silver aluminate (AgAlO₂) (R3̄m, No. 166), C substituting for O (C_O)
functional: ML-DD-RSH-CAM
remark: further charges may be stable
transition level above valence band (+1/0): 1.27 eV

tetragonal potassium borohydride, Ca substituting for K (Ca_K)
functional: ML-hybrid DFT (HSE06)
remark: further charges may be stable
transition level above valence band (+1/0): 6.48 eV